Estimated by a model fitted to DFT

compound & system & theory & energy lowering upon pairing, Te_O(+6) + Fe_i(+2) → Te_O–Fe_i(+8) [eV] \\
\hline
anatase TiO2 & substitutional Te on the O site and an extra Fe atom between lattice sites on neighbouring sites & surrogate HSE06 & -1.04 \\